Surrogate-model predictions

Within ML-predicted HSE, Y_Hf-N_i in m-HfO2 is found to have a binding energy (positive if they attract) (Y_Hf(-1) + N_i(0) → Y_Hf–N_i(-1)) of 0.25 eV.

Within ML-predicted HSE, In on C's site next to interstitial Cu in 4H-SiC (P63mc) is found to have a binding energy (positive if they attract) (between neutral defects) of 2.24 eV.

Ba_Al-Mn_Al in wurtzite AlN (P63mc, #186) was studied in ML-predicted HSE, where its binding energy (positive if they attract) (between neutral defects) equals 1.03 eV.

C_Zr-Si_Zr in monoclinic ZrO2 was studied in ML-estimated HSE (remark: shallow levels aren't counted), where its transition level above valence band (+1/0) equals 0.95 eV.

Au on Si's site next to Be on Si's site in diamond cubic Si (Fd-3m) was studied in ML-estimated HSE (remark: shallow levels aren't counted), where its transition level below conduction band (+1/0) equals 1.1 eV.

Within estimated HSE, P_Ga-N_i in wurtzite GaN (P63mc, #186) is found to have a binding energy (positive if they attract) (P_Ga(0) + N_i(-1) → P_Ga–N_i(-1)) of 2.53 eV.

Within ML-predicted HSE, Ba_Al-O_i in α-Al2O3 (remark: shallow levels aren't counted) is found to have a transition level above valence band (+1/0) of 1.27 eV.

Mg_Be-Ni_i in wurtzite BeO (P63mc, #186) was studied in ML-estimated HSE (remark: shallow levels aren't counted), where its transition level above valence band (+1/0) equals 4.67 eV.

C_Al-Ca_Al in rhombohedral perovskite LaAlO3 was studied in ML-estimated HSE, where its binding energy (positive if they attract) (between neutral defects) equals 5 eV.

Within estimated r²SCAN, vacancy-assisted diffusion of substitutional Ga on Ge sites in diamond-cubic Ge (Fd-3m, #227) (1- charge state) is found to have a migration barrier of 0.87 eV.

Be_B-Ni_i in hexagonal BN was studied in ML-predicted HSE, where its binding energy (positive if they attract) (Be_B(-1) + Ni_i(+1) → Be_B–Ni_i(0)) equals 1.8 eV.

Within estimated HSE, Ge_C-Ni_i in diamond (C) is found to have a binding energy (positive if they attract) (Ge_C(0) + Ni_i(0) → Ge_C–Ni_i(0)) of 0.24 eV.